## tetragonal Ti2AuZn (space group P4/mmm, no. 123)
ML-r2SCAN meta-GGA results
predicted energy gap: 0.00 eV

## hexagonal WRh3 (space group P63/mmc, no. 194)
ML-r2SCAN meta-GGA results
mean linear CTE at 300 K: 7.1 ppm/K

## triclinic Na7Al3O8 (space group P-1, no. 2)
ML-r2SCAN meta-GGA results
bulk modulus B_0: 68 GPa

## trigonal WMo2Te6 (space group P3m1, no. 156), Ge at the Te position
ML-r2SCAN with HSE06 band edges results
remark: further charges may be stable
acceptor ionization energy (0/−1): 0.38 eV

## cubic NaSrSnNbO6 (space group F-43m, no. 216), H at an interstitial site
an ML model of the study of a defect (r2SCAN, against HSE06's band edges) results
remark: further charges may be stable
defect formation energy (DFE) with E_F at the center of the band gap, under defect-favoring growth conditions: 0.79 eV

## amorphous hafnium lutetium boron oxynitride (Lu/(Hf+Lu+B) = 0.4, B/(Hf+Lu+B) = 0.11, N/(N+O) = 0.47)
ML-r2SCAN with HSE06's shift results
remark: a learned potential made the glass; this method failed a lab check
predicted optical gap E_opt from Tauc extrapolation: 3.40 eV

## cubic ZrRh3(110) (space group Pm-3m, no. 221)
ML-r2SCAN meta-GGA results
electron work function: 4.18 eV

## monoclinic BaTi3O7(011) (space group P21/c, no. 14)
ML-r2SCAN meta-GGA results
ionization energy: 6.63 eV